A fitted model's guesses for known or invented materials (not simulated directly)

(In$_{2}$O$_{3}$)$_{0.387}$(Y$_{2}$O$_{3}$)$_{0.226}$(ZrO$_{2}$)$_{0.387}$ glass
functional: ML-DFT (r2SCAN)
remark: a learned potential made the glass
DC dielectric constant: 18.9

Zr$_{29}$As$_{6}$Sb$_{5}$Se$_{60}$ glass
functional: ML-DFT (r2SCAN)
remark: a learned potential made the glass
DC dielectric constant: 21.6

amorphous Si26In10S56Te8
functional: ML-DFT (r2SCAN)
remark: a learned potential made the glass
DC dielectric constant: 7.6

Nb$_{35}$As$_{12}$Se$_{53}$ glass
functional: ML-DFT (r2SCAN)
remark: a learned potential made the glass
DC dielectric constant: 16.8